Surrogate-model predictions

With estimated r²SCAN+rVV10, we obtain for Ba2OTe (001) [P4/nmm] with a CoSn2 (101) [I4/mcm] overlayer (remark: this method failed a lab check: work of separation) a separation work of 0.4 J/m^2.

With estimated r²SCAN+rVV10, we obtain for ScGe (111) [Cmcm] with a LaCuO3 (11-20) [R-3c] overlayer a separation work of 3.8 J/m^2.

With estimated r²SCAN+rVV10, we obtain for CaBr2 (010) [Pnnm] with an AgCd2GaS4 (100) [Pmn21] overlayer a separation work of 0.4 J/m^2.

With estimated r²SCAN+rVV10, we obtain for Pnnm RuAs2(101) on R-3m CuRhO2(01-12) a separation work of 2 J/m^2.